compound & symmetry & theory & volume per atom [Å^3/atom] \\
\hline
CaGaCuCl$_4$ & Cm & ML-r2SCAN & 26.6 \\
Ti$_{12}$V$_{12}$Ga$_7$Sn & C2/m & ML-r2SCAN & 15.4 \\